ML estimates for materials that may not exist (not calculations):

Calculations on amorphous Zn7Te88S5 with ML-r2SCAN+rVV10 (remark: a learned potential made the glass) yield an energy of formation of 0.06 eV atom⁻¹.
Calculations on the FeB₄/4H-SiC(0001) metal-semiconductor junction with ML-DFT (r2SCAN) yield an interfacial energy of 1.87 J/m2.
With ML-r2SCAN+rVV10, we obtain for MoS₂ monolayer in contact with Fe(110) an unrelaxed work of separation W_sep of 1.63 J/m2.
With ML-HSE06+D3, we obtain for Mg₆LaSb₃P₂ (space group F4̄3m, #216) a high-frequency dielectric constant ε_∞ of 9.8.
With ML-r2SCAN+rVV10 with HSE06 band edges, we obtain for rhombohedral KErS₂(101̄4) covered by cubic SrF₂(110) (remark: 4f levels left out) a ΔE_v (SrF₂ relative to KErS₂) of -4.84 eV.
With ML-r2SCAN+D3, we obtain for a-Sb₁₅Se₅₆Te₂₉ (remark: a learned potential made the glass) an estimated E_g excluding tail states of 1.03 eV.
With ML-r2SCAN+rVV10, we obtain for TaSi₂(0001) with a CuAu(101) overlayer (remark: this method failed a lab check) a reversible work per unit area to separate the interface into two free surfaces of 3.04 J/m2.
Calculations on cubic PtAl(111) on a monoclinic BiSe₂(100) substrate with ML-r2SCAN+rVV10 with HSE06 band edges (remark: this method failed a lab check) yield an E_c − E_F at the interface of 0.48 eV.
With ML-DFT (r2SCAN), we obtain for Zr₃Er₄O₁₂ (space group P1̄, #2) a formation enthalpy of -3.88 eV atom⁻¹.
With ML-DFT (r2SCAN), we obtain for Au₄Rh₁₂Ir₄Fe₉Nb₃ (space group P1̄, #2) a formation enthalpy of -0.22 eV atom⁻¹.
With ML-r2SCAN+rVV10 with HSE06 band edges, we obtain for orthorhombic Sr₂Ta₂O₇(010) covered by cubic Xe(100) a ΔE_v (Xe relative to Sr₂Ta₂O₇) of -0.86 eV.
With ML-r2SCAN+rVV10, we obtain for a-Si₀.₄₅P₀.₃₁Na₀.₁₃Zr₀.₁₁O₁.₉₆ (remark: a learned potential made the glass) an energy of formation of -2.81 eV atom⁻¹.
With ML-r2SCAN+rVV10, we obtain for C₈H₁₂Ag₂FeN₄O₂S₂ (space group P2₁/c, #14) a formation enthalpy of -0.14 eV atom⁻¹.
Calculations on BiGdSc (space group P4/nmm, #129) with ML-r2SCAN+rVV10 yield a bulk modulus of 65 GPa.
Calculations on SnLaSb (space group P6₃/mmc, #194) with ML-r2SCAN+rVV10 yield an orientation-averaged linear expansion coefficient α(300 K) of 12.9 ×10⁻⁶ K⁻¹.
With ML-DFT (r2SCAN), we obtain for CoCaB (space group P4₂/mmc, #131) a plasma frequency of 1.80 eV.